| Compound | Symmetry | System | Functional | Remark | Result |
|---|---|---|---|---|---|
| HgZnAs₄ | C2, No. 5 | - | ML-DFT (r2SCAN) | - | G-modulus 22.1 GPa |
| MgS | Fm-3m, No. 225 | point defect Cl(S), in the growth that favours it most | ML-r2SCAN with HSE06 band edges | further charges may be stable | defect formation energy E^f for a mid-gap Fermi level -0.57 eV |
| amorphous Mg51Si49 oxynitride with 40% N | - | - | ML-hybrid DFT (HSE06) | a learned potential made the glass | predicted Eg including tail states 4.00 eV |
| Sr₁₆Si₈Pd₇CO₄₈ | P2₁/c, No. 14 | - | ML-DFT (r2SCAN) | - | E_f -2.48 eV/atom |
| MgCdO₂ | P2/m, No. 10 | - | ML-r2SCAN+rVV10 | - | hole effective mass 1.41 m_e |
| La₂TiNbN₅ | Cmc2₁, No. 36 | point defect Nᵢ | ML-r2SCAN with HSE06 band edges | further charges may be stable | E(−1/0) - E_VBM 0.99 eV |
| ScCuGa5 | P4/mmm | - | ML-DFT (r2SCAN) | - | electrical resistivity at 300 K 18.4 μΩ-cm |
| Nb₃Cd in contact with a-Al₂O₃ | - | - | ML-DFT (r2SCAN) | a learned potential made the glass | unrelaxed interfacial separation energy per unit area 1.24 J/m² |